tetragonal Pd<sub>2</sub>CaGe<sub>2</sub> (space group I4/mmm, No. 139) by ML-r²SCAN => unscreened plasma frequency 5.51 eV
Zn11Ga2Pt11Au2 (space group C2/m) by ML-r²SCAN => unscreened plasma frequency 5.76 eV
tetragonal Au<sub>3</sub>Ir<sub>8</sub>Ni<sub>2</sub>Ga<sub>12</sub>Ca<sub>3</sub> (space group P4<sub>2</sub>/m, No. 84) by ML-r²SCAN => unscreened plasma frequency 3.05 eV
monoclinic VCuTe<sub>2</sub> (space group P2<sub>1</sub>/m, No. 11) by ML-r²SCAN => unscreened plasma frequency 1.15 eV
LaPd2As2 (space group P4/nmm) by ML-r²SCAN => unscreened plasma frequency 3.74 eV
orthorhombic Nb<sub>2</sub>TiGe (space group Cmcm, No. 63) by ML-r²SCAN => unscreened plasma frequency 3.26 eV
monoclinic RuNi<sub>3</sub>Sb<sub>3</sub> (space group P2<sub>1</sub>/c, No. 14) by ML-r²SCAN => unscreened plasma frequency 2.98 eV
rhombohedral PdRu<sub>2</sub>Zn<sub>4</sub>Sb (space group R-3m, No. 166) by ML-r²SCAN => unscreened plasma frequency 4.51 eV